Estimated by a model fitted to DFT

[surrogate hybrid DFT (HSE06)] α-gallium mononitride, nickel–nitrogen defect pair (Niᵢ–Nᵢ) (remark: shallow levels aren't counted): transition level ε(+/0) measured down from the CBM = 1.26 eV
[surrogate hybrid DFT (HSE06)] A-lanthanum sesquioxide, phosphorus–carbon defect pair (PLa–CO): binding energy for neutral pair from neutral constituents (positive = bound) = 3.51 eV
[estimated DFT (r2SCAN)] θ-aluminum(III) oxide (C2/m, no. 12), tungsten–vacancy pair moving on the aluminum sublattice, charge state -2: migration barrier = 3.04 eV
[ML-estimated hybrid DFT (HSE06)] sphalerite ZnSe, C dopant on a Se site complexed with a B dopant on a Zn site (remark: shallow levels aren't counted): transition level ε(0/-) measured from the VBM = 0.57 eV
[ML-predicted hybrid DFT (HSE06)] CaF2 (Fm-3m), Zr on Ca's site next to interstitial Be: binding energy for Zr_Ca⁻ + Beᵢ⁰ + e⁻ -> (Zr_Ca–Beᵢ)²⁻ (positive = bound) = 1.03 eV
[ML-estimated hybrid DFT (HSE06)] monoclinic zirconium(IV) oxide (P2₁/c, no. 14), silicon–indium defect pair (SiZr–InZr) (remark: shallow levels aren't counted): transition level ε(+/0) measured from the VBM = 0.58 eV
[surrogate hybrid DFT (HSE06)] cubic gallium monoarsenide, hydrogen–germanium defect pair (Hᵢ–Ge_Ga): binding energy for Ge_Ga⁺ + Hᵢ⁺ -> (Ge_Ga–Hᵢ)²⁺ (positive = bound) = -0.33 eV
[ML-estimated hybrid DFT (HSE06)] diamond cubic elemental silicon, chlorine–bismuth defect pair (Clᵢ–Bi_Si) (remark: shallow levels aren't counted): transition level ε(2+/0) measured from the VBM = 0.61 eV
[estimated hybrid DFT (HSE06)] diamond (carbon), lithium–aluminum defect pair (Liᵢ–Al_C) (remark: shallow levels aren't counted): transition level ε(+/0) measured from the VBM = 0.29 eV
[surrogate DFT (r2SCAN)] 4H-carborundum (P6₃mc, no. 186), chromium–vacancy pair moving on the silicon sublattice, charge state +1: migration barrier = 5.36 eV
[ML-hybrid DFT (HSE06)] alpha-quartz silicon(IV) oxide (P3₂21, no. 154), potassium–phosphorus defect pair (Kᵢ–P_O) (remark: shallow levels aren't counted): transition level ε(2+/+) measured from the VBM = 1.84 eV
[estimated hybrid DFT (HSE06)] HfZrO4 (Pc), Na on Zr's site next to interstitial Cu, an ordered alloy: binding energy for Na_Zr²⁻ + Cuᵢ²⁺ -> (Na_Zr–Cuᵢ)⁰ (positive = bound) = 1.75 eV
[estimated hybrid DFT (HSE06)] β-Ga2O3 (C2/m), Re on Ga's site next to W on Ga's site: binding energy for neutral pair from neutral constituents (positive = bound) = 0.31 eV
[ML-estimated DFT (r2SCAN)] rocksalt titanium(III) nitride (Fm-3m, no. 225), hydrogen–vacancy pair moving on the nitrogen sublattice: migration barrier = 2.31 eV
[ML-hybrid DFT (HSE06)] 2H-tungsten(IV) selenide (P6₃/mmc, no. 194), tellurium–carbon defect pair (TeSe–CSe): binding energy for neutral pair from neutral constituents (positive = bound) = 0.23 eV
[ML-hybrid DFT (HSE06)] 2H-moly disulfide (P6₃/mmc, no. 194), rhenium–boron defect pair (ReMo–BMo) (remark: shallow levels aren't counted): transition level ε(-/2-) measured from the VBM = 0.97 eV
[ML-hybrid DFT (HSE06)] diamond-cubic germanium, antimony–boron defect pair (SbGe–BGe): binding energy for p-type limit, EF = Ev (positive = bound) = 0.34 eV
[surrogate hybrid DFT (HSE06)] baddeleyite-type hafnium(IV) oxide, lithium–silicon defect pair (Liᵢ–Si_O) (remark: shallow levels aren't counted): transition level ε(3+/+) measured from the VBM = 2.67 eV
[ML-estimated hybrid DFT (HSE06)] zincblende zinc monosulfide, lithium–phosphorus defect pair (Liᵢ–P_Zn): binding energy for P_Zn⁻ + Liᵢ⁺ -> (P_Zn–Liᵢ)⁰ (positive = bound) = 1.15 eV
[ML-predicted hybrid DFT (HSE06)] rocksalt magnesium monoxide (Fm-3m, no. 225), diffusion of interstitial chlorine, charge state +1: migration barrier = 1.51 eV
[surrogate hybrid DFT (HSE06)] hexagonal germanium(IV) oxide, lithium–calcium defect pair (Liᵢ–Ca_Ge): binding energy for Ca_Ge⁻ + Liᵢ⁺ -> (Ca_Ge–Liᵢ)⁰ (positive = bound) = 1.53 eV
[ML-predicted hybrid DFT (HSE06)] wurtzite zinc monoxide (P6₃mc, no. 186), germanium–gallium defect pair (GeZn–GaZn) (remark: shallow levels aren't counted): transition level ε(2+/+) measured from the VBM = 2.01 eV
[ML-predicted hybrid DFT (HSE06)] zincblende gallium monophosphide, copper–magnesium defect pair (Cuᵢ–Mg_Ga): binding energy for Mg_Ga⁻ + Cuᵢ⁺ -> (Mg_Ga–Cuᵢ)⁰ (positive = bound) = 0.61 eV
[ML-hybrid DFT (HSE06)] rhombohedral lanthanum aluminium oxide (R-3c, no. 167), vacancy–niobium defect pair (VO–NbLa) (remark: shallow levels aren't counted): transition level ε(+/0) measured down from the CBM = 1.42 eV